These calculated values have been blurred a little, so none is exact

approximate HSE06 predicts that C at a site normally held by N as a nearest neighbour of C at a site normally held by N in wurtzite GaN [P63mc] has an energy of the -1/-2 transition above the valence band top of 1.75 eV.
approximate HSE06 gives P on C's site next to interstitial O in 4H-SiC (remark: P_C–O_i(+1) is lower with its parts further apart) a +1/-1 level, VBM-referenced of 1.39 eV.
approximate HSE06 gives Ti on Zr's site next to a vacancy of Zr in monoclinic ZrO2 (remark: some electrons of Ti_Zr–v_Zr(-5) may be the host's own; Ti_Zr–v_Zr(-5) may not be converged; Ti_Zr–v_Zr can rearrange into a lower defect) a thermodynamic charge transition level (-4/-5) from the valence band of 4.95 eV.
approximate HSE06 predicts that a nearest-neighbor pair of a H atom at an interstitial site and a H interstitial in α-Al2O3 (remark: a lower state of H_i–H_i(+3) may be missing) has a E(+3/+2) − E_VBM of -0.02 eV.
approximate HSE06 predicts that In on Ga's site next to a vacancy of O in beta-Ga2O3 [C2/m] has a thermodynamic charge transition level (+2/0) from the valence band of 2.17 eV.
approximate HSE06 predicts that the nearest-neighbour pair of the N-on-O substitution and a single O vacancy in hexagonal La2O3 [P-3m1] (remark: a level of N_O–v_O may be missing) has a E(0/-1) − E_VBM of 4.22 eV.
approximate HSE06 gives a V_N vacancy paired with interstitial H in 2H-AlN (remark: at or just beyond a band edge in HSE06) an energy of the -2/-3 transition above the valence band top of 5.73 eV.
approximate HSE06 predicts that a complex of B substituting for Mg and the Mg vacancy in MgO [Fm-3m] (remark: at or just beyond a band edge in HSE06) has a transition level above valence band (-1/-3) of 7.13 eV.
approximate HSE06 predicts that Si on the Ga sublattice adjacent to the As monovacancy in cubic GaAs (remark: Si_Ga–v_As(-1) can rearrange into a lower defect; Si_Ga–v_As can rearrange into a lower defect) has a thermodynamic 0/-1 level above the valence band of 1.67 eV.
approximate HSE06 predicts that the first-neighbour pair formed by a single La atom replacing Sr and a vacancy left by a missing Sr atom in tetragonal SrTiO3 [I4/mcm] (remark: sensitive to the host's soft mode; the perfect host can distort, which the reference lacks; La_Sr–v_Sr(+1) has rearranged away from the named sites; the host may rearrange around La_Sr–v_Sr(+1)) has a +1/-1 ionization level above the VBM of 0.57 eV.
approximate HSE06 gives a single Li atom replacing Zn as a nearest neighbour of substitutional N on the O site in InGaZnO4 [P2/m] (an ordered alloy) a E(+3/-1) − E_VBM of 0.71 eV.
approximate HSE06 predicts that Ga substituting for Sb paired with a single Ga atom replacing Sb at nearest-neighbour distance in zinc-blende GaSb (remark: at or just beyond a band edge in HSE06) has a location of ε(-3/-4) above the valence band edge of 1.38 eV.
approximate HSE06 predicts that the Sr_Hf-Cu_i complex in monoclinic HfO2 [P21/c] has a location of ε(0/-1) above the valence band edge of 2.86 eV.
approximate HSE06 predicts that the N_O-Sn_In pair in bixbyite In2O3 (remark: the host may rearrange around N_O–Sn_In(+3)) has a transition level above valence band (+3/+2) of 1.59 eV.
approximate HSE06 predicts that the C_Si substitutional defect directly beside an empty Si lattice site in silicon has a (-1/-2) level measured from the valence band maximum of 1.44 eV.
approximate HSE06 predicts that substitutional N on the O site paired with Mg at a site normally held by Ti at nearest-neighbour distance in anatase TiO2 has a +2/0 charge-state transition energy above the VBM of 2.02 eV.
approximate HSE06 gives a complex of S on the P site and Te at a P site in cubic GaP (remark: the host may rearrange around S_P–Te_P(0)) a (+2/0) level measured from the valence band maximum of 1.5 eV.
approximate HSE06 gives Hf on Si's site next to Sn on Si's site in α-quartz SiO2 [P3221] (remark: the host may rearrange around Hf_Si–Sn_Si(-1)) a transition level above valence band (0/-1) of 5.71 eV.
approximate HSE06 gives a silicon atom occupying a hafnium site paired with a vacancy on the hafnium site in HfSiO4 [I41/amd] a -1/-2 thermodynamic level (from VBM) of 1.71 eV.
approximate HSE06 gives a single P atom replacing Ge adjacent to a single Si vacancy in zinc-blende SiGe (an ordered alloy) a location of ε(-1/-2) above the valence band edge of 1.04 eV.
approximate HSE06 predicts that the Zn vacancy in the first coordination shell of a single Cl atom replacing Se in zinc-blende ZnSe (remark: the host may rearrange around Cl_Se–v_Zn(+1)) has a transition level above valence band (+1/-1) of 0.84 eV.
approximate HSE06 predicts that a complex of Ca in place of one Y atom and a vacant Y site in bixbyite Y2O3 (remark: the host may rearrange around Ca_Y–v_Y(+1); the host may rearrange around Ca_Y–v_Y(0)) has a E(+1/0) − E_VBM of 1.04 eV.
approximate HSE06 gives the S_C substitutional defect and substitutional O on the C site on neighbouring sites in C [Fd-3m] (remark: O_C–S_C(0) has rearranged away from the named sites; O_C–S_C(-1) has rearranged away from the named sites) a ε(0/-1) − E_V of 3.76 eV.
approximate HSE06 gives B in place of one Be atom in wurtzite BeO [P63mc] a ε(-1/-3) referenced to the valence band edge of 8.39 eV.